Estimates, from a fitted model

For each compound: ML-estimated formation enthalpy [eV/at.]; ML-estimated thermal conductivity λ [W/m·K]
ZrSb is -0.90 10.4
N4Na5Re is -0.39 3.55
Ir3Sc is -0.62 37.9
B3GdO10Zn4 is -2.49 2.67
Se2Ag3 is -0.11 0.384
NaH2F3 is -2.17 3.02
O8Pd2W3 is -1.69 4.14
DyO3Rh is -2.50 4.45
F2Zr (I4/mmm) is -3.27 6.9
Al2Ge2O8Sr is -2.81 2.69
Ca(AlH4)2 is -0.22 5.00
F3I is -1.33 1.14
Te0.51Se0.49 is -0.03 1.75
Sb3Sr is -0.55 3.09
K2BaNb2Br2O12 is -1.78 1.03
Li2O11V4 is -2.39 2.99
Pr0.08Nd0.92CoO2.985 is -2.59 3.79
Sn0.8Co0.2O2 is -1.81 13.3
K3AgTe2 is -0.97 1.09
La7O12 is -3.67 3.84
TeCo2 is -0.07 8.8
SmY2O3F3 is -4.22 3.35
FeHO8Pr6S3 is -3.03 1.92
YbFe3 is -0.05 13.2
BaO6Os2 is -1.62 5.1
NdNi2Ti is -0.33 11.0
AlBrH4O8Se2 (P321) is -1.30 1.56
CeN2 is -1.33 10.9
Rb2LiCl3 is -2.21 1.10
Zr15C19 is -0.85 24.2
CsAgS (Pnma) is -0.83 0.60
Ir2O is -0.07 43.1